Estimates for ideal, clean interfaces

1. P63/mmc Zr2InN (0001) on P-3m1 PtSe2 (0001): estimated r2SCAN+rVV10 ideal work of separation 2.47 J/m²